Estimates from a network trained on simulations for possibly hypothetical materials (not calculations):

When Mn6GeAl (Amm2) is calculated with ML-DFT-r2SCAN, the estimated E_gap is 0.0 eV.
When monoclinic Nd3Si2S8Br (#12) is calculated with ML-G0W0 with spin-orbit coupling (remark: 4f levels left out), the estimated E_gap is 3.9 eV.